Neural-network predictions for known or invented materials.

Within ML-r2SCAN+rVV10 with HSE06 band edges, an Y₃Al₅O₁₂(110) (Ia3̄d)/Ga₂O₃(100) (C2/m) stack is found to have a band offset VBM(Y₃Al₅O₁₂) − VBM(Ga₂O₃) of 0.3 eV.
P63mc CdS(10-10) on Fm-3m Mg2Sn(110) was studied in ML-r2SCAN+rVV10 with HSE06 band edges, where its band offset VBM(CdS) − VBM(Mg₂Sn) equals -2.3 eV.
Within ML-r2SCAN+rVV10 with HSE06 band edges, a ZrOS(110) (P2₁3)/CuInS₂(110) (I4̄2d) stack is found to have a band offset VBM(ZrOS) − VBM(CuInS₂) of -1.4 eV.
a RbYS₂(101̄4) (R3̄m)/CsS(011) (Immm) stack was studied in ML-r2SCAN+rVV10 with HSE06 band edges, where its band offset VBM(RbYS₂) − VBM(CsS) equals -0.7 eV.
Within ML-r2SCAN+rVV10 with HSE06 band edges, a RbHoS₂(101̄4) (R3̄m)/CdS(110) (F4̄3m) stack (remark: 4f levels left out) is found to have a band offset VBM(RbHoS₂) − VBM(CdS) of 0.1 eV.
P21/m V2O5(001) on P-4m2 CdZnTe2(100) [zincblende (110)] was studied in ML-r2SCAN+rVV10 with HSE06 band edges, where its band offset VBM(V₂O₅) − VBM(CdZnTe₂) equals -2.7 eV.
Within ML-r2SCAN+rVV10 with HSE06 band edges, a BiF₃(010) (Pnma)/LaOF(001) (P4/nmm) stack is found to have a band offset VBM(BiF₃) − VBM(LaOF) of -1.6 eV.
Pmn21 Cu2MgSiSe4(010) on Fd-3m Ge(111) was studied in ML-r2SCAN+rVV10 with HSE06 band edges, where its band offset VBM(Cu₂MgSiSe₄) − VBM(Ge) equals -1.2 eV.
Within ML-r2SCAN+rVV10 with HSE06 band edges, a CaS(100) (Fm3̄m)/LaTaO₄(100) (P2₁/c) stack, fit 3 is found to have a band offset VBM(CaS) − VBM(LaTaO₄) of 2.1 eV.
Within ML-r2SCAN+rVV10 with HSE06 band edges, Pmc21 ScAlN2(010) [wurtzite (10-10)] on R-3c TeO3(10-11) is found to have a band offset VBM(ScAlN₂) − VBM(TeO₃) of 2.0 eV.
a LaScO₃(100) (Pnma)/Li₂CeP₂(0001) (P3̄m1) stack was studied in ML-r2SCAN+rVV10 with HSE06 band edges, where its band offset VBM(LaScO₃) − VBM(Li₂CeP₂) equals -2.5 eV.
Within ML-r2SCAN+rVV10 with HSE06 band edges, a NaCl(100) (Fm3̄m)/Cu₂O(110) (Pn3̄m) stack, fit 2 is found to have a band offset VBM(NaCl) − VBM(Cu₂O) of -3.4 eV.
Within ML-r2SCAN+rVV10 with HSE06 band edges, a BaSb₂O₆(101̄2) (P3̄1m)/ZnIn₂Se₄(001) (I4̄) stack, fit 2 is found to have a band offset VBM(BaSb₂O₆) − VBM(ZnIn₂Se₄) of -2.9 eV.
Within ML-r2SCAN+rVV10 with HSE06 band edges, a Ga₂AsP(112) (P4̄m2) [zincblende (110)]/ZnO(0001)A (P6₃mc) stack is found to have a band offset VBM(Ga₂AsP) − VBM(ZnO) of 1.8 eV.
F-43m CdSe(110) on I4/mmm KAgO(110) was studied in ML-r2SCAN+rVV10 with HSE06 band edges, where its band offset VBM(CdSe) − VBM(KAgO) equals 0.1 eV.
P63/mmc MgMoN2(10-10) on Pnnm FeSe2(001) was studied in ML-r2SCAN+rVV10 with HSE06 band edges, where its band offset VBM(MgMoN₂) − VBM(FeSe₂) equals 1.1 eV.
Fd-3m Ge(111) on Cm AlGa3N4(010) [wurtzite (11-20)] was studied in ML-r2SCAN+rVV10 with HSE06 band edges, where its band offset VBM(Ge) − VBM(AlGa₃N₄) equals 2.4 eV.
Within ML-r2SCAN+rVV10 with HSE06 band edges, a CaHI(001) (P4/nmm)/AlP(100) (F4̄3m) stack is found to have a band offset VBM(CaHI) − VBM(AlP) of -1.2 eV.
Within ML-r2SCAN+rVV10 with HSE06 band edges, a ZnGa₂Te₄(100) (I4̄)/Ca₃SnO(110) (Pm3̄m) stack is found to have a band offset VBM(ZnGa₂Te₄) − VBM(Ca₃SnO) of -1.1 eV.
Within ML-r2SCAN+rVV10 with HSE06 band edges, a SrAs(101̄0) (P6̄2m)/BP(111)A (F4̄3m) stack, fit 2 is found to have a band offset VBM(SrAs) − VBM(BP) of 0.2 eV.
P21/m HfS3(001) on I-42d ZnSnSb2(100), fit 3 was studied in ML-r2SCAN+rVV10 with HSE06 band edges, where its band offset VBM(HfS₃) − VBM(ZnSnSb₂) equals -1.7 eV.
Within ML-r2SCAN+rVV10 with HSE06 band edges, a Na₃Sb(101̄0) (P6₃/mmc)/GaSe(0001) (P6₃/mmc) stack is found to have a band offset VBM(Na₃Sb) − VBM(GaSe) of 1.7 eV.
an Y₃GaO₆(110) (Cmc2₁)/CuBS₂(101) (I4̄2d) stack was studied in ML-r2SCAN+rVV10 with HSE06 band edges, where its band offset VBM(Y₃GaO₆) − VBM(CuBS₂) equals -2.1 eV.
a Li₃NbO₄(110) (I4̄3m)/ScPtSb(110) (F4̄3m) stack was studied in ML-r2SCAN+rVV10 with HSE06 band edges, where its band offset VBM(Li₃NbO₄) − VBM(ScPtSb) equals -4.6 eV.